{"formula": "a-Tb₀.₉Ga₀.₁O₁.₅/4H-SiC interface", "xc": "ML-r2SCAN with hybrid band edges", "remark": "a learned potential made the glass; this method failed a lab check; 4f levels left out", "ΔEc (barrier for electrons) [eV]": -0.23}
{"formula": "V(110) on SnO2(100) (rutile structure)", "xc": "ML-r2SCAN+rVV10 with HSE06 band edges", "electron barrier height [eV]": -0.48}
{"formula": "GaAs/In0.125Al0.875As0.0625P0.9375 on InP(001)", "xc": "ML-HSE06 + SOC", "remark": "this method failed a lab check", "hole barrier from GaAs into In₀.₁₂₅Al₀.₈₇₅As₀.₀₆₂₅P₀.₉₃₇₅ [eV]": 0.73}
{"formula": "C₃₂H₂₄N₂O₂", "sg": "C2", "xc": "ML-r2SCAN+rVV10", "effective mass (holes) [m_0]": 7.5}
{"formula": "praseodymium thulium sulfide (PrTmS₃)", "sg": "P2₁/m", "xc": "ML-DFT (r2SCAN)", "electron effective mass m* [m_0]": 0.47}
{"formula": "lanthanum-tellurium-sulfur glass (24 at.% La, 40 at.% Te and 36 at.% S)", "xc": "ML-r2SCAN+rVV10", "remark": "a learned potential made the glass", "tensile modulus [GPa]": 31.8}
{"formula": "BeCo on Ge (111)", "xc": "ML-r2SCAN with HSE06 band edges", "remark": "this method failed a lab check", "electron barrier height [eV]": 0.60}
{"formula": "lanthanum iridium germanide (La₂Ir₈Ge)", "sg": "Amm2", "case": "(001) slab", "xc": "an ML model of the study of adsorption in HSE06 (starting from r2SCAN's structures)", "E_ads of OH (HSE06) [eV]": -0.91}
{"formula": "amorphous La64Si23Zr9Hf4 oxynitride with 35% N", "xc": "ML-DFT (r2SCAN)", "remark": "a learned potential made the glass", "dielectric constant κ (static)": 23.5}
{"formula": "MnMoAl2", "sg": "Pmmm", "case": "(102) surface", "xc": "ML-DFT (r2SCAN)", "vacuum work function [eV]": 4.43}
{"formula": "Al₀.₀₆₂₅Ga₀.₉₃₇₅As₀.₅₆₂₅Sb₀.₄₃₇₅/Al₀.₈₇₅Ga₀.₁₂₅As₀.₈₇₅P₀.₁₂₅ heterojunction (substrate: GaAs(110))", "xc": "ML-HSE06 + SOC", "remark": "this method failed a lab check", "hole barrier from Al₀.₀₆₂₅Ga₀.₉₃₇₅As₀.₅₆₂₅Sb₀.₄₃₇₅ into Al₀.₈₇₅Ga₀.₁₂₅As₀.₈₇₅P₀.₁₂₅ [eV]": 1.17}
{"formula": "InGaAs (In fraction 0.9375)/In₀.₁₂₅Al₀.₇₅Ga₀.₁₂₅As heterojunction (substrate: In₀.₄₂₅Ga₀.₅₇₅As(001))", "xc": "ML-HSE06 + SOC", "remark": "this method failed a lab check", "hole barrier from In₀.₉₃₇₅Ga₀.₀₆₂₅As into In₀.₁₂₅Al₀.₇₅Ga₀.₁₂₅As [eV]": 0.47}
{"formula": "Ag2ZnGeSe2S2", "sg": "C2", "case": "(201) surface", "xc": "ML-r2SCAN+rVV10", "VBM depth below vacuum [eV]": 5.79}
{"formula": "Rh", "sg": "Fm-3m", "case": "dilute Au solute", "xc": "ML-DFT (r2SCAN)", "solution enthalpy referenced to the pure solute element [eV]": 0.79}
{"formula": "GaSb/Al₀.₄₃₇₅Ga₀.₅₆₂₅As₀.₂₅Sb₀.₇₅ heterojunction (substrate: InAs(001))", "xc": "ML-HSE06 + SOC", "remark": "this method failed a lab check", "electron barrier from GaSb into Al₀.₄₃₇₅Ga₀.₅₆₂₅As₀.₂₅Sb₀.₇₅ [eV]": 0.14}
{"formula": "gadolinium zirconium oxide (Gd₂ZrO₅)", "sg": "P-1", "xc": "ML-DFT (r2SCAN)", "elastic shear modulus [GPa]": 63}